Estimates for ideal, clean interfaces

According to surrogate r2SCAN+rVV10, LuS(100) on top of ZnTe(100) (remark: this method failed a lab check: work of separation) has a work of separation of 0.78 J/m².

According to surrogate r2SCAN+rVV10, Pm-3m ThTe(110) on P63/mmc AgCoO2(0001) (remark: this method failed a lab check: work of separation) has a work of separation of 1.69 J/m².

At the surrogate r2SCAN+rVV10 level, F-43m InAs(111)A on Pnma ThSe2(001) shows a work of separation of 0.91 J/m².

At the surrogate r2SCAN+rVV10 level, Fm-3m Cu(111) on P213 RhSi(111) shows a work of separation of 3.34 J/m².

At the surrogate r2SCAN+rVV10 level, HgIn(01-12) on top of YSi(010) shows a work of separation of 1.63 J/m².

At the surrogate r2SCAN+rVV10 level, HoMg(100) on top of Nb3Si(100) shows a work of separation of 3.3 J/m².

At the surrogate r2SCAN+rVV10 level, Ce(001)/anti-anatase-structured Mo2N(100) (remark: this method has passed no lab check, and failed one on pairs that react) shows a work of separation of 3.24 J/m².

According to surrogate r2SCAN+rVV10, Mo2C(010) on top of TeO3(01-12) (remark: this method failed a lab check: work of separation) has a work of separation of 4.9 J/m².

According to surrogate r2SCAN+rVV10, Nb3Al2C(110) on top of Ca3SnO(110) (remark: this method failed a lab check: work of separation) has a work of separation of 1.8 J/m².

According to surrogate r2SCAN+rVV10, Ca(001)/MnP-structured PtSi(011) (remark: this method has passed no lab check, and failed one on pairs that react) has a work of separation of 2.46 J/m².

According to surrogate r2SCAN+rVV10, TiN(100) on top of OsP2(101) (remark: this method failed a lab check: work of separation) has a work of separation of 1.96 J/m².

At the surrogate r2SCAN+rVV10 level, SrMoO4(112) on top of Ag2BaSnSe4(001) shows a work of separation of 0.72 J/m².

At the surrogate r2SCAN+rVV10 level, NiAl(110)/tugarinovite-structured WO2(100) (remark: this method has passed no lab check, and failed one on pairs that react) shows a work of separation of 1.68 J/m².

According to surrogate r2SCAN+rVV10, Ru(0001) on top of NaCl(110) (remark: this method failed a lab check: work of separation) has a work of separation of 0.71 J/m².

According to surrogate r2SCAN+rVV10, Pm-3n V3Ge(110) on Cmcm Nb2B3(010) has a work of separation of 5.56 J/m².

According to surrogate r2SCAN+rVV10, Pd2B(101) on top of LiPb(01-12) has a work of separation of 1.91 J/m².

According to surrogate r2SCAN+rVV10, VN(100) on top of rhombohedral BaTiO3(11-20) (remark: this method failed a lab check: work of separation) has a work of separation of 1.08 J/m².

According to surrogate r2SCAN+rVV10, Sm(0001) on top of LaRu2(111) has a work of separation of 2.49 J/m².

According to surrogate r2SCAN+rVV10, Nb(110) on top of NbIr3(111) has a work of separation of 5.26 J/m².

At the surrogate r2SCAN+rVV10 level, R-3m Ti5Al2C3(0001) on R-3m KLaO2(10-14) (remark: this method failed a lab check: work of separation) shows a work of separation of 1.3 J/m².

According to surrogate r2SCAN+rVV10, CoPt(101) on top of TaSi2(0001) has a work of separation of 4.69 J/m².

At the surrogate r2SCAN+rVV10 level, Al(100) on top of CdBr2(0001) [4H polytype] (remark: this method failed a lab check: work of separation) shows a work of separation of 0.23 J/m².

At the surrogate r2SCAN+rVV10 level, SiC(110) (F-43m) on top of MnS(100) shows a work of separation of 1.23 J/m².

According to surrogate r2SCAN+rVV10, PtSn(10-10) on top of HfB2(11-20) has a work of separation of 2.79 J/m².